Estimated by a model fitted to DFT

Within ML-HSE06, a nearest-neighbor pair of Li replacing a Hf atom and a Ca atom occupying a Hf site in monoclinic HfO2 (P21/c) (remark: shallow levels aren't counted) is found to have a thermodynamic charge transition level (-1/-2) from the valence band of 1.58 eV.
Within surrogate HSE06, the Cl_Sb-V_Sb pair in zinc-blende GaSb is found to have a binding energy evaluated at the valence band's top of 0.17 eV.
The nearest-neighbour configuration of one F atom in place of a host O atom and Sr on the Zn sublattice in wurtzite ZnO was studied in ML-predicted HSE06, where its binding energy of the complex formed via F_O(+1) + Sr_Zn(0) → F_O–Sr_Zn(+1) equals 0.28 eV.
Within ML-estimated r2SCAN, the +2 state of Te(i) in rutile SnO2 is found to have a long-range migration barrier of 0.98 eV.
Within ML-predicted HSE06, the nearest-neighbour pair of Ta substituting for Al and one Be atom in an interstitial position in θ-Al2O3 is found to have a binding energy (positive if they attract) (Ta_Al(0) + Be_i(+2) → Ta_Al–Be_i(+2)) of 0.62 eV.
Within ML-estimated HSE06, the C_O-Sn_Zr complex in monoclinic ZrO2 (P21/c) (remark: shallow levels aren't counted) is found to have a thermodynamic charge transition level (+2/-2) from the valence band of 3.06 eV.
The nearest-neighbour pair of the P-on-Al substitution and one Al atom in an interstitial position in wurtzite AlN was studied in estimated HSE06 (remark: shallow levels aren't counted), where its depth of the +2/+1 level below the CBM equals 2.8 eV.
Within ML-estimated HSE06, a complex of Ga substituting for O and substitutional Si on the Hf sublattice in HfZrO4 (Pc) (an ordered alloy) (remark: shallow levels aren't counted) is found to have a location of ε(+5/+3) above the valence band edge of 2.11 eV.
K at an interstitial site directly beside Ga occupying one B site in bulk hexagonal BN was studied in estimated HSE06, where its binding energy (attraction positive) for Ga_B(-2) + K_i(+1) → Ga_B–K_i(-1) equals 3.32 eV.
Within surrogate HSE06, S substituting O and migrating via a O vacancy with charge 0 in ZrSiO4 (I41/amd) (zircon-type) is found to have a migration enthalpy of 4.17 eV.
Within ML-estimated HSE06, P on Si's site next to a vacancy of C in 4H-SiC is found to have a binding energy associated with P_Si(+1) + v_C(+2) → P_Si–v_C(+3) of -0.62 eV.
Within surrogate HSE06, Ge on the Si sublattice with the Cu_i defect as its nearest neighbour in α-quartz SiO2 is found to have an equilibrium binding energy at the conduction band's bottom of 1.17 eV.